We used a machine-learned model to estimate what the named method would give for every value below; these are not calculations or measurements. Some random noise has been added.

In the ML-predicted HSE06 description of the Cr_i defect and F on the S sublattice in adjacent positions in the zinc-blende ZnS lattice (remark: all defects neutral), the pair binding energy is about 1.1 eV.
For Pt on a host lattice site in the first coordination shell of a single Cu atom replacing Si in silicon, ML-predicted HSE06 gives the neutral complex binding energy as 0.75 eV.
Turning to an interface holding 2.8 atoms of B per square nanometre between Mg(0001) and V-ended V3Si(001) (A15 structure) (remark: not checked against measurements), the ML-predicted r2SCAN interfacial work of separation amounts to about 2.4 J/m2.
Based on ML-predicted HSE06, the binding energy (separated minus paired, all defects neutral) for the first-neighbour pair formed by one Bi atom in place of a host W atom and a single Se vacancy in monolayer WSe2 is estimated at 1.9 eV.
When a substitutional Bi atom at the Nb3Rh/Si(110) interface (remark: an idealized interface) is treated with ML-predicted r2SCAN, the segregation energy per atom (most stable interface position minus a position inside the semiconductor) is -1.11 eV.
The ML-predicted r2SCAN+rVV10 number for the relaxed separation energy per unit area of the Ag(001)/In2O3(0001) (corundum structure) interface with Si at a dose of 9.6e14 cm^-2 (remark: this method failed a lab check: a work of adhesion's change between two substrates) is about 1.2 J/m2.
The ML-predicted HSE06 functional places the capture energy (drop in energy on adding one neutral interstitial to the neutral cluster) for the complex formed when a single Mo interstitial joins a vacant site bordered by two As in substitutional positions in silicon at 2.5 eV.
We report the ML-predicted HSE06 pair stabilization energy (energy saved by combining two neutral defects into a neutral complex) for SiGe, ordered as zinc blende (the real alloy is random) with Ga at a site normally held by Si sitting right next to the Na-on-Ge substitution as about 1.2 eV.
What does ML-predicted HSE06 give for the neutral-state binding energy of a complex of N on the Se sublattice and the Hf adatom at nearest-neighbour separation in monolayer MoSe2? 2.34 eV.
At the ML-predicted HSE06 level, the binding energy (neutral pair relative to its separate neutral parts, positive if bound) for the first-neighbour pair formed by one Sb atom in place of a host F atom and an extra Cl atom between lattice sites in CaF2 (Fm-3m) is 3.26 eV.
Note on a monovacancy with four Se substituted in its first shell in Si with an interstitial Al atom attached: interstitial trapping energy (energy before capture minus energy after, neutral charge states throughout) with ML-predicted HSE06 is 0.83 eV.
Evaluating the pairwise binding energy for the Cu-on-Ge substitution adjacent to the Al interstitial in germanium (remark: all defects neutral) with ML-predicted HSE06 gives about 2.2 eV.
According to ML-predicted r2SCAN, the work of separation after relaxation for Pt(001) deposited over 8.5e14 atoms/cm² of B on TeO2(101) (paratellurite structure) (remark: not checked against measurements) equals 1.2 J/m².
The ML-predicted r2SCAN prediction for the dopant segregation energy (best interface site relative to the semiconductor interior, negative if the interface is preferred) of interstitial Mn at the interface that Ge(001) forms with HfGe2 (remark: an idealized interface) is -2.6 eV.
The entry for Ga at a site normally held by Si located at the Si(111)/YGe (CrB type) boundary (remark: an idealized interface) records the ML-predicted r2SCAN interface segregation energy (referenced to the dopant inside the semiconductor, negative if the best interface site attracts it) as -1.11 eV.
Question: For the S_i defect at the interface of Mo3Si on Si(110) (remark: an idealized interface), what is the energy of segregation (dopant at the optimal interface site minus dopant in the semiconductor) in ML-predicted r2SCAN? Answer: about -2.4 eV.
With exchange and correlation described by ML-predicted HSE06, the total binding energy (fully separated minus clustered, neutral charge states throughout) for a cluster of three Mg and one Ga substituted next to a vacancy in silicon is 6.2 eV.
Density functional theory with ML-predicted r2SCAN puts the relaxed work of separation for an interface holding H at an areal density of 8.5 nm^-2 between Mo(110) and Ga2O3(100) (β-gallia structure) (remark: not checked against measurements) at 0.13 J/m2.
